## interface between Ir(111) and Ga₂O₃(11−20) (corundum structure)
ML-r2SCAN+rVV10 with HSE06 band edges results
electron barrier height: 1.27 eV

## LiScO2 [R-3m]
ML-r2SCAN results
high-frequency dielectric constant ε∞ (r2SCAN): 3.87

## (11-20)-oriented Gd₃CuGeS₇ surface [P6₃], from the bulk band edges
ML-r2SCAN results
ionisation energy: 4.51 eV

## F-43m GaAs(110) on Fm-3m PbSe(100), fit 2
ML-r2SCAN+rVV10 with HSE06 band edges results
Ev(GaAs) - Ev(PbSe): -0.06 eV

## BeGeAsP [Cc], C_As center
ML-r2SCAN with HSE06 band edges results
remark: further charges may be stable
(0/-) defect level above the top of the valence band: 0.03 eV

## MgTiO₃ [R3c], F_O center
ML-r2SCAN with HSE06 band edges results
remark: further charges may be stable
(+/0) defect level above the top of the valence band: 4.16 eV

## LiGeSe2 [P-1], P on Se's site
ML-HSE06 results
remark: further charges may be stable
(0/-) defect level above the top of the valence band: 0.79 eV

## RhTe/c-BN(001) Schottky junction
ML-r2SCAN results
interface energy E_int: 4.50 J m-2

## amorphous Al₂₄.₁Hf₁₃.₅W₃.₃O₃₁.₃N₂₇.₈
ML-r2SCAN+rVV10 results
remark: a learned potential made the glass
energy of formation: -2.37 eV atom⁻¹

## Mn₃ZnCr₃Rh₉ [Pm-3m]
ML-PBEsol results
ρ(300 K): 32.8 μΩ cm

## (001)-oriented Ag₈Cu₃ surface [P2₁/m]
ML-r2SCAN results
WF: 4.34 eV

## amorphous Si₃₀.₇Sr₉.₇O₃₇N₂₂.₇
ML-HSE06 results
remark: a learned potential made the glass
estimated energy gap including band tails: 4.24 eV